- As2MnNiO6 [P21/c, No. 14], at 300 K: ML-r²SCAN+U lattice thermal conductivity 3.53 W/(m K)
- Sr3GdPtRuO9 [C2/m], at 300 K: ML-r2SCAN lattice thermal conductivity 2.43 W/(m K)
- K4HgAs2 [R-3m, No. 166], at 300 K: ML-r2SCAN lattice thermal conductivity 1.17 W/(m K)
- LiVP2O7 [P21], at 300 K: ML-r²SCAN+U lattice thermal conductivity 5.5 W/(m K)